Within ML-r2SCAN with HSE06 band edges, a N_O center in Mg3(BO3)2 [R-3c] (at the chemical potential limit most favorable to the defect) (remark: further charges may be stable) is found to have a formation energy with Fermi level in mid gap of 2.07 eV.